# Values estimated by a neural network for materials that may not exist

Ni3CdZn2V12 [Cm] by ML-GGA-PBEsol → shear modulus 60 GPa
LaCo4 intermetallic [I-4m2, no. 119] by ML-r²SCAN → shear modulus 29 GPa
CsPO3Se [P1, no. 1] by ML-r²SCAN → shear modulus 7 GPa
Mg6Se5S [C2/m, no. 12] by ML-r²SCAN+rVV10 → shear modulus 49 GPa
Nb2InC [P63/mmc] by ML-r²SCAN → shear modulus 101 GPa
Mg2Mn5VN6 (magnesium manganese vanadium nitride) [P21, no. 4] by ML-r²SCAN → shear modulus 67 GPa
Ca4Tc5Se15 [R-3m] by ML-r²SCAN → shear modulus 18 GPa
LaCrSe3 (lanthanum chromium selenide) [Pnma, no. 62] by ML-r²SCAN → shear modulus 42 GPa
Mn2AuO4H [P21/m] by ML-r²SCAN+U → shear modulus 40 GPa
Fe2Sn7SbPd24Pt2 [P-6m2, no. 187] by ML-r²SCAN+rVV10 → shear modulus 49 GPa
Sc3Ge2Sb [Cmcm, no. 63] by ML-r²SCAN → shear modulus 50 GPa
Rb4CuSi2O7 [P-1] by ML-r²SCAN+U → shear modulus 16 GPa
Lu3ZrO [Pm-3m] by ML-r²SCAN+rVV10 → shear modulus 47 GPa
PdNiTe3 [R-3m] by ML-r²SCAN+rVV10 → shear modulus 27 GPa
LaSbSiO6 [P312] by ML-r²SCAN → shear modulus 70 GPa
CuCdAs (copper cadmium arsenide) [F-43m, no. 216] by ML-r²SCAN → shear modulus 19 GPa
Cd2Ti4N3 (cadmium titanium nitride) [P-3m1, no. 164] by ML-r²SCAN → shear modulus 86 GPa
Zn10CuAg3W8 [P31m] by ML-r²SCAN → shear modulus 66 GPa
Zn2CdS3 (zinc cadmium sulfide) [F-43m, no. 216] by ML-r²SCAN → shear modulus 27 GPa
BaMg2H6 (barium magnesium hydride) [P-1, no. 2] by ML-r²SCAN → shear modulus 23 GPa
Ga5RhAg4 intermetallic [P4/mmm, no. 123] by ML-r²SCAN → shear modulus 22 GPa
Gd3Nd4ScH8O8 [P-4m2, no. 115] by ML-r²SCAN → shear modulus 68 GPa
Co2Si2O7 [R3] by ML-r²SCAN+U → shear modulus 49 GPa
Mg3Ti2Te3O16 [Cm, no. 8] by ML-r²SCAN+U → shear modulus 67 GPa